Output of a DFT surrogate for possibly hypothetical materials (not simulated directly)

Task: estimate the ML-r2SCAN result for a Gd₃Si₅ contact to ZnO(0001).
Answer: specific interfacial energy -3.55 J m⁻²

Q: What does ML-r2SCAN give for a RuO₂ contact to F-terminated diamond(001)?
A: The specific interfacial energy is -3.53 J m⁻².